# ML estimates for materials that may not exist

ML-r²SCAN+rVV10 shifted to the HSE06 gap predicts that monoclinic Rb8BaSn2Pb2S10 (Cm) has a theoretical maximum power conversion efficiency of a 0.5 μm thick solar cell from direct absorption of 6.4 %. ML-r²SCAN+U shifted to the HSE06 gap predicts that Co4B6O13 (I-43m) has a theoretical maximum power conversion efficiency of a 0.5 μm thick solar cell from direct absorption of 0.0 %.